A fitted model's guesses for known or invented materials (not calculations).

| crystal | symmetry | method | bulk modulus [GPa] |
|---|---|---|---|
| ordered Hg0.2Zn0.8S | I-4 | ML-r2SCAN meta-GGA | 74 |